Surrogate-model predictions for possibly hypothetical materials:

Rh2Os4In9Sc5Ca2 (Pmm2)
functional: ML-r2SCAN
electrical resistivity at 300 K: 60 μΩ-cm

Au3Rb2 (Immm)
functional: ML-r2SCAN
electrical resistivity at 300 K: 17.8 μΩ-cm

Zr2NbTe7 (I4/mmm)
functional: ML-r2SCAN
electrical resistivity at 300 K: 64 μΩ-cm

SmRu2As2 (Fddd)
functional: ML-r2SCAN
electrical resistivity at 300 K: 86 μΩ-cm

TaAs3 (C2/m)
functional: ML-r2SCAN
electrical resistivity at 300 K: 61 μΩ-cm

cubic NCu3
functional: ML-PBEsol+SOC
electrical resistivity at 300 K: 28.7 μΩ-cm

Ir5HfMg2B2 (P4/mbm)
functional: ML-r2SCAN
electrical resistivity at 300 K: 15.5 μΩ-cm

Sr2Zn7In (P-4m2)
functional: ML-r2SCAN
electrical resistivity at 300 K: 18.0 μΩ-cm

BaTe2Se (Cmcm)
functional: ML-r2SCAN
electrical resistivity at 300 K: 33.9 μΩ-cm

Nb8Y (I4/mmm)
functional: ML-r2SCAN
electrical resistivity at 300 K: 62 μΩ-cm

Os2IrNi11CoLa5 (I4/mmm)
functional: ML-r2SCAN
electrical resistivity at 300 K: 75 μΩ-cm

Cd3Sr4Na (P4/mmm)
functional: ML-r2SCAN
electrical resistivity at 300 K: 28.9 μΩ-cm